Machine-learning estimates, not calculations

[surrogate r2SCAN+rVV10] LiTaO3(11-20) [R3c]/TiO2(100) [P42/mnm]: work of separation per unit area = 2.7 J m⁻²
[surrogate r2SCAN+rVV10] Cu3Al(001) [Pmmn]/YSi(001) [Cmcm]: work of separation per unit area = 2.2 J m⁻²
[surrogate r2SCAN+rVV10] Ag(111) on Al2O3(11−20) (corundum structure) (remark: this method failed a lab check: a work of adhesion's change between two substrates): interface separation energy = 0.7 J m⁻²
[surrogate r2SCAN+rVV10] Pt2Ge3(100) [Pnma]/6H SiC(0001)B (remark: this method failed a lab check: work of separation): work of separation per unit area = 3.3 J m⁻²
[surrogate r2SCAN+rVV10] PbTe(100) [Fm-3m]/GeS(100) [Pnma]: work of separation per unit area = 0.4 J m⁻²
[surrogate r2SCAN+rVV10] Cu(111) [Fm-3m]/Be(10-10) [P63/mmc]: work of separation per unit area = 3.5 J m⁻²
[surrogate r2SCAN+rVV10] Pnnm NiSb2(010) on Immm Na2PtO2(010) (remark: this method failed a lab check: work of separation): work of separation per unit area = 0.8 J m⁻²
[surrogate r2SCAN+rVV10] Pd4S(110) [P-421c]/Au(100) [Fm-3m]: work of separation per unit area = 3 J m⁻²
[surrogate r2SCAN+rVV10] PtSe2(0001) [P-3m1]/ThTe(110) [Pm-3m]: work of separation per unit area = 1.3 J m⁻²
[surrogate r2SCAN+rVV10] Im-3m Ra(110) on P63/mmc Ho(0001): work of separation per unit area = 1.2 J m⁻²
[surrogate r2SCAN+rVV10] Cs(110) [Im-3m]/Cu(110) [Fm-3m]: work of separation per unit area = 0.9 J m⁻²
[surrogate r2SCAN+rVV10] Ru7B3(11-20) [P63mc]/NbSi2(10-10) [P6222]: work of separation per unit area = 5.5 J m⁻²
[surrogate r2SCAN+rVV10] PdTe(10-10) [P63/mmc]/PtGe(011) [Pnma]: work of separation per unit area = 1.5 J m⁻²
[surrogate r2SCAN+rVV10] P63/mmc C(0001) on Fd-3m ScNi2(100): work of separation per unit area = 1.1 J m⁻²
[surrogate r2SCAN+rVV10] C2/c Cu6Sn5(001) on Pm-3m NbIr3(100): work of separation per unit area = 3.9 J m⁻²
[surrogate r2SCAN+rVV10] Fd-3m NdPt2(111) on Ibam Ti6Ge5(110): work of separation per unit area = 3.3 J m⁻²